Estimates, from a fitted model

Columns: ML-estimated static dielectric constant; ML-estimated bulk modulus [GPa]; ML-estimated thermal conductivity κ [W/(m K)]; ML-estimated melting temperature T_m [K]
NaNbS3 is 23.2, 41.9, 1.37, 1100
Te0.6W0.4O2 is 25.9, 45.4, 2.54, 1100
SrSiSnO5 is 14.5, 110, 3.00, 1900
BaH2C6SO4 is 5.6, 24.7, 1.73, 760
MgHfNb2O8 is 21.9, 176, 2.25, 1900
Ba2AlTaO6 (space group Fm-3m) is 19.4, 172, 4.44, 2400
SrYb2NiO5 is 18.5, 133, 3.36, 2100
Hf0.25Zr0.075Ti0.25Si0.175Sn0.25O2 (space group Pbcn) is 21.0, 175, 2.98, 1800
Mn0.08Ca0.92Co0.92Al0.16Si1.92O6 is 8.4, 122, 3.89, 1600
Mg4PrB3O10 is 9.6, 131, 2.89, 1600
AgTa0.15Nb0.85O3 is 197, 149, 1.32, 1400
BaNb3P4O12 is 15.9, 54, 2.49, 1300
ErTiNbO6 is 25.5, 160, 2.16, 2000
Y2Zr2O5Te2 (space group I4/mmm) is 23.5, 76, 2.87, 2100
SrPd2PbO6 is 16.2, 136, 2.94, 1400
Nd1.7La0.3Sn2O7 is 16.5, 189, 2.98, 2100
K2B7S14H5 is 5.9, 14.5, 2.63, 540
Rb0.04K3.96B2O5 is 6.7, 38.8, 1.65, 1100
Ga0.8B0.2N is 10.3, 217, 16.2, 1900
Cu1.92O0.96N0.1164Br0.0036 is 7.6, 101, 2.88, 1300
KLuSe2 is 10.7, 42.0, 2.95, 1700
SrNiAs2O7 (space group P-1) is 9.0, 73, 2.37, 1500
Ca4GdB3S10 (space group Cm) is 11.1, 51, 1.25, 1300
GaC8NO8 is 3.81, 20.0, 3.15, 600